Please note that all values here are machine-learned estimates of the indicated method's results, not actual calculations or measurements. Some random noise has been added.

Estimated HSE06 predicts the pairwise binding energy for fluorite CaF2 containing an extra Cu atom between lattice sites and the Ca monovacancy as nearest neighbours (remark: all defects neutral) to be 9.0 eV.
Property: interfacial dopant segregation energy; system: In at a site normally held by Ge at the interface between amorphous Lu0.8Nb0.2O1.7 and Ge(001) (remark: an idealized interface; a learned potential made the glass); estimated r2SCAN value: -0.76 eV.
The estimated r2SCAN+rVV10 data give the work of separation after relaxation for an interface holding C at 7.5 atoms per nm² between Au(001) and Pd2Si(11-21) (Fe2P structure) (remark: this method has passed no lab check, and failed one on pairs that react) as 1.1 J/m2.
In this work, the relaxed work of adhesion for Rh(111) bonded to olivine-type BeAl2O4(100) with Mg at a dose of 8.3e14 cm^-2 in between (remark: this method failed a lab check: a work of adhesion's change between two substrates) at the estimated r2SCAN+rVV10 level is 3.0 J/m2.
For W at an interstitial site immediately neighbouring a single Sc interstitial in SiGe, ordered as zinc blende (the real alloy is random) (remark: all defects neutral), the binding energy at the estimated HSE06 level of theory is about 1.4 eV.
Going by estimated r2SCAN, the interfacial dopant segregation energy for substitutional Mg where AuZn (relaxed from COD 1510322) meets Ge(001) (remark: an idealized interface) should be -1.95 eV.
The estimated r2SCAN interfacial work of separation (both surfaces relaxed, impurity retained by the one that binds it more strongly) for the NiAl(110)/anti-CdI2-type Ta2C(01-11) interface after the addition of 1.4e15 F atoms per square centimetre (remark: not checked against measurements) is 0.8 J/m2.
System: the nearest-neighbour pair of an added C atom on top of the layer and Co on the Mo sublattice in monolayer MoSe2; functional: estimated HSE06; pair stabilization energy (energy saved by combining two neutral defects into a neutral complex): 2.0 eV.
Going by estimated HSE06, the binding energy (neutral pair relative to its separate neutral parts, positive if bound) for the Bi_Si substitutional defect paired with N substituting for O at nearest-neighbour distance in α-quartz SiO2 should be 4.9 eV.
Within the estimated HSE06 approximation, the binding energy (drop in energy from two distant neutral defects to one neutral pair) for the first-neighbour pair formed by interstitial Co and the Ru interstitial in silicon takes the value 1.26 eV.
We report the estimated r2SCAN dopant segregation energy (best interface site relative to the semiconductor interior, negative if the interface is preferred) for one Pt atom in an interstitial position at the interface of Na (bcc) on Si(110) (remark: an idealized interface) as -2.2 eV.
For reference, the estimated r2SCAN interfacial dopant segregation energy for the Sb-on-Si substitution at the interface between Y2Au and Si(110) (remark: an idealized interface) is -1.2 eV.
With estimated HSE06, the cluster binding energy (isolated neutral vacancy and dopants minus the neutral cluster) for the vacancy-centred CAs3V cluster in silicon is about 5.7 eV.
